These calculated values have been blurred a little, so none is exact

crystal & case & method & energy of the +1/0 transition below the conduction band bottom [eV] \\
\hline
m-ZrO2 & Ge on Zr's site & approximate HSE06 & 4.61 \\